Surrogate-model predictions

crystal & method & remark & ideal work of separation [J/m2] \\
\hline
TaSb₂ (201̄) deposited on KAlF₄ (001) & ML-estimated r2SCAN+rVV10 & this method failed a lab check: work of separation & 0.18 \\
MoP (101̄1) deposited on AuSn (0001) & ML-estimated r2SCAN+rVV10 & - & 2.34 \\
Xe (111) deposited on BaAl₂O₄ (0001) & ML-estimated r2SCAN+rVV10 & - & 0.16 \\
YAlO₃ (100) deposited on HfSe₃ (101̄) & ML-estimated r2SCAN+rVV10 & - & 0.99 \\
R-3m As(0001) on P-3m1 AgScSe2(10-10) & ML-estimated r2SCAN+rVV10 & this method failed a lab check: work of separation & 0.46 \\
CuBSe₂ (110) deposited on AlSb (110) & ML-estimated r2SCAN+rVV10 & - & 0.44 \\
Sr₃As₄ (010) deposited on AlP (100) & ML-estimated r2SCAN+rVV10 & - & 1.18 \\
P63/mmc Co(10-11) on I4/mmm Ba2ZrS4(001) & ML-estimated r2SCAN+rVV10 & this method failed a lab check: work of separation & 1.35 \\